Values estimated by a neural network for real and hypothetical materials

## Sn4RuTe2 (P-3m1)
ML-r²SCAN results
incompressibility: 30.8 GPa

## C6N3S2F8 (P-1)
ML-r2SCAN+rVV10 results
m_e*: 5.7 m₀

## Tl3YLa4S9 (R-3)
ML-r2SCAN+rVV10 results
incompressibility: 45.0 GPa

## MnCaO3 (R3)
ML-r²SCAN results
r2SCAN-BTE orientationally averaged lattice thermal conductivity at 300 K in the isotopically pure limit: 6.8 W/m·K